ZrO₂ (001) (P4₂/nmc) on top of BN (110) (F4̄3m); ML-r2SCAN+rVV10 (remark: this method failed a lab check); work of separation per unit area: 2.08 J/m²
TaC (100) (Fm3̄m) on a V₂Se₉ (110) (C2/c) substrate; ML-r2SCAN+rVV10 with HSE06 band edges (remark: this method failed a lab check); E_c − E_F at the interface: 0.65 eV
BaGaCr₂O₈ [P3̄, no. 147]; ML-r2SCAN+U; Drude plasma frequency: 0.65 eV
amorphous Hf₀.₆Mg₀.₄O₁.₆ in contact with single-layer MoS₂; ML-r2SCAN with hybrid band edges (remark: a learned potential made the glass; this method failed a lab check); conduction-band offset ΔE_c (barrier for electrons): 2.90 eV
VNi2 on Ge(001); ML-r2SCAN with HSE06 band edges (remark: this method failed a lab check); E_c − E_F at the interface: 0.57 eV
Ti₄CuAu₃ [P4mm, no. 99], (110) facet; ML-RPBE; DFT (RPBE) adsorption energy for N*: -2.11 eV
amorphous Ge42Al36Tb22 oxide; ML-DFT (r2SCAN) (remark: a learned potential made the glass); E_form: -2.76 eV/atom
Ti2In5 on SiGe(110); ML-DFT (r2SCAN); interfacial energy γ: 0.79 J/m²